At the ML-r²SCAN+rVV10 level, glassy 54.6ZrO$_{2}$–42.3TiO$_{2}$–3.1La$_{2}$O$_{3}$ (mol%) (remark: a learned potential made the glass) shows a dens. of 4.97 g/cm^3. According to ML-r²SCAN+rVV10, glassy 49.1SnO$_{2}$–19.8Al$_{2}$O$_{3}$–31.1SrO (mol%) (remark: a learned potential made the glass) has a dens. of 4.98 g/cm^3.